Calculated results with some random noise added

compound, symmetry, case, functional, charge-conserving binding energy for Al_Hf(0) + Sn_Hf(0) → Al_Hf–Sn_Hf(0) [eV]
monoclinic HfO2, P21/c, single Sn atom replacing Hf next to a single Al atom replacing Hf, approximate HSE06, 0.03